Estimates for ideal, clean interfaces

- Ti(0001)/Si-terminated V3Si(111): surrogate r2SCAN+rVV10 (remark: this method has passed no lab check, and failed one on pairs that react) ideal work of separation (W_sep) 4.4 J/m2
- P6/mmm LaGa2(10-12)/Pmmn Cu3Sn(001) interface: surrogate r2SCAN+rVV10 separation work 2 J/m2
- P42/mnm MgF2(101)/P63/mmc LiO(0001) interface: surrogate r2SCAN+rVV10 separation work 0.4 J/m2
- Pnnm FeP2(010)/R-3c AlF3(11-20) interface: surrogate r2SCAN+rVV10 separation work 0.5 J/m2
- P4/mmm Ba2Nb5O9(001) on P63/mmc LiO(10-12): surrogate r2SCAN+rVV10 (remark: this method failed a lab check: work of separation) separation work 2.2 J/m2
- Fm-3m Al(100)/P63/mmc Nb2GaC(10-10) interface: surrogate r2SCAN+rVV10 separation work 2 J/m2
- Pb(111) on VC(001) (rock salt structure): surrogate r2SCAN+rVV10 (remark: this method has passed no lab check, and failed one on pairs that react) ideal work of separation (W_sep) 0.9 J/m2
- Pnma BaI2(001)/P63mc BeO(10-10) interface: surrogate r2SCAN+rVV10 separation work 0.5 J/m2
- Pnnm PtGe2(110)/Pa-3 RuS2(100) interface: surrogate r2SCAN+rVV10 (remark: this method failed a lab check: work of separation) separation work 1.3 J/m2
- F-43m CdTe(110)/Fd-3m La2Zr2O7(110) interface: surrogate r2SCAN+rVV10 separation work 0.4 J/m2
- I4/mmm Y2BiO2(001)/P-6m2 ZrTe(11-20) interface: surrogate r2SCAN+rVV10 separation work 1.6 J/m2
- P63/mmc Ta3AlC2(0001)/I41/amd NbBO4(110) interface: surrogate r2SCAN+rVV10 (remark: this method failed a lab check: work of separation) separation work 3.2 J/m2
- P63/mmc Mg(10-10)/I4/mmm SrGa4(103) interface: surrogate r2SCAN+rVV10 separation work 1.3 J/m2
- I4/mmm Pt2Si(112)/Cmcm VB(010) interface: surrogate r2SCAN+rVV10 separation work 4 J/m2
- Pm-3m LaZn(100) on Pm-3m ZrRh3(110): surrogate r2SCAN+rVV10 separation work 4.3 J/m2
- Pm-3m ZrRu(100)/Fm-3m Na2S(111) interface: surrogate r2SCAN+rVV10 (remark: this method failed a lab check: work of separation) separation work 1 J/m2